| Formula | Theory | Remark | Result |
|---|---|---|---|
| cubic ZnGa2O4(100) covered by cubic SrSe(100) | ML-r2SCAN+rVV10 with HSE06 band edges | - | valence band offset Ev(SrSe) − Ev(ZnGa2O4) 2.56 eV |
| Ga2SnSe5(010) (Cmcm) covered by tetragonal AlInP2(100) [zincblende (110)] | ML-r2SCAN+rVV10 with HSE06 band edges | - | valence band offset Ev(AlInP2) − Ev(Ga2SnSe5) 0.13 eV |
| α-GaGeTe(0001) covered by γ-Li3PO4(101) | ML-r2SCAN+rVV10 with HSE06 band edges | - | valence band offset Ev(Li3PO4) − Ev(GaGeTe) -2.86 eV |
| cubic RbH(100) covered by trigonal CaCd2P2(10-11) | ML-r2SCAN+rVV10 with HSE06 band edges | - | valence band offset Ev(CaCd2P2) − Ev(RbH) 2.26 eV |
| orthorhombic PbBi2S4(001) covered by rock-salt LiI(110) | ML-r2SCAN+rVV10 with HSE06 band edges | - | valence band offset Ev(LiI) − Ev(PbBi2S4) -0.12 eV |
| hexagonal MoTe2(0001) covered by hexagonal Si3N4(10-10) | ML-r2SCAN+rVV10 with HSE06 band edges | - | valence band offset Ev(Si3N4) − Ev(MoTe2) -1.25 eV |
| rhombohedral AgInO2(01-12) covered by rhombohedral AlF3(10-14) | ML-r2SCAN+rVV10 with HSE06 band edges | - | valence band offset Ev(AlF3) − Ev(AgInO2) -4.79 eV |
| palmierite-type Ba3P2O8(0001) covered by rhombohedral Bi2Te3(0001) | ML-r2SCAN+rVV10 with HSE06 band edges | - | valence band offset Ev(Bi2Te3) − Ev(Ba3P2O8) 0.45 eV |
| antifluorite Mg2Si(110) covered by tetragonal MnF2(100) | ML-r2SCAN+rVV10 with HSE06 band edges | - | valence band offset Ev(MnF2) − Ev(Mg2Si) -2.94 eV |
| trigonal ZrS2(0001) covered by monoclinic HfO2(10-1) | ML-r2SCAN+rVV10 with HSE06 band edges | - | valence band offset Ev(HfO2) − Ev(ZrS2) -0.40 eV |
| hexagonal LiO(10-12) covered by cubic SrO(100) | ML-r2SCAN+rVV10 with HSE06 band edges | - | valence band offset Ev(SrO) − Ev(LiO) 0.56 eV |
| cubic RbH(110) covered by rhombohedral Fe2O3(01-12) | ML-r2SCAN+rVV10 with HSE06 band edges | - | valence band offset Ev(Fe2O3) − Ev(RbH) -0.25 eV |
| tetragonal CuAlS2(101) covered by tetragonal AlInP2(100) [zincblende (110)] | ML-r2SCAN+rVV10 with HSE06 band edges | - | valence band offset Ev(AlInP2) − Ev(CuAlS2) 0.28 eV |
| Fm-3m NaI(110) on R-3m RbSmO2(10-11), fit 2 | ML-r2SCAN+rVV10 with HSE06 band edges | 4f levels left out | valence band offset Ev(NaI) − Ev(RbSmO2) -0.20 eV |
| hexagonal MoTe2(0001) covered by tetragonal AlInAs2(100) [zincblende (110)] | ML-r2SCAN+rVV10 with HSE06 band edges | - | valence band offset Ev(AlInAs2) − Ev(MoTe2) -0.09 eV |
| P42/mnm MgF2(110) on I41/a CaZnF4(001) | ML-r2SCAN+rVV10 with HSE06 band edges | - | valence band offset Ev(MgF2) − Ev(CaZnF4) -0.20 eV |